Machine-learning estimates, not calculations

1. Li(100) [Im-3m]/BaAg5(11-21) [P6/mmm]: ML-predicted r2SCAN+rVV10 work of separation per unit area 1.34 J/m2
2. V3S(100) [I-42m]/SiC2N4(100) [Pn-3m]: ML-predicted r2SCAN+rVV10 (remark: this method failed a lab check: work of separation) work of separation per unit area 1.78 J/m2
3. NbC(100) [Fm-3m]/Ir3Si(001) [I4/mcm]: ML-predicted r2SCAN+rVV10 work of separation per unit area 4 J/m2
4. Dy(10-10) [P63/mmc]/LaMg3(100) [Fm-3m]: ML-predicted r2SCAN+rVV10 work of separation per unit area 1.91 J/m2
5. NbAs2(20-1) [C2/m]/Bi2TeO6(110) [Cmce]: ML-predicted r2SCAN+rVV10 (remark: this method failed a lab check: work of separation) work of separation per unit area 1.36 J/m2
6. baddeleyite-type HfO2(001)/Au(111) interface: ML-predicted r2SCAN+rVV10 (remark: this method failed a lab check: a work of adhesion's change between two substrates) interface separation energy 0.83 J/m2
7. TiN(001)/Ga(010) interface: ML-predicted r2SCAN+rVV10 (remark: this method has passed no lab check, and failed one on pairs that react) interface separation energy 1.24 J/m2
8. Mg2GeO4(110) [Fd-3m]/AlInAs2(100) [P-4m2] [zincblende (110)]: ML-predicted r2SCAN+rVV10 work of separation per unit area 2.27 J/m2
9. Ta4N5(001) [I4/m]/TbZn(100) [Pm-3m]: ML-predicted r2SCAN+rVV10 work of separation per unit area 3.25 J/m2
10. Al(111) on Nb2C(01−12) (anti-CdI2 structure): ML-predicted r2SCAN+rVV10 (remark: this method has passed no lab check, and failed one on pairs that react) interface separation energy 3.27 J/m2
11. Ti5Al2C3(0001) [R-3m]/FePd(101) [P4/mmm]: ML-predicted r2SCAN+rVV10 work of separation per unit area 4.49 J/m2
12. I4/mmm Ba2ZrO4(001) on P42/mnm MnO2(100): ML-predicted r2SCAN+rVV10 work of separation per unit area 0.8 J/m2
13. Pnnm Ti2Se(100) on Fm-3m Mg2Sn(110): ML-predicted r2SCAN+rVV10 (remark: this method failed a lab check: work of separation) work of separation per unit area 1.7 J/m2
14. SrMg(110) [Pm-3m]/CoAl(110) [Pm-3m]: ML-predicted r2SCAN+rVV10 work of separation per unit area 2.12 J/m2
15. Pd2B(010) [Pnnm]/Sr2Ta2O7(010) [Cmcm]: ML-predicted r2SCAN+rVV10 (remark: this method failed a lab check: work of separation) work of separation per unit area 0.84 J/m2
16. ZnSnP2(100) [I-42d]/AgCl(100) [Fm-3m]: ML-predicted r2SCAN+rVV10 work of separation per unit area 0.74 J/m2